Surrogate-model predictions for materials that may not exist (not first-principles results)

ML-r2SCAN+SOC run on rhombohedral ThZnAsN (space group No. 166) finished: spin splitting of the valence band = 0.0 meV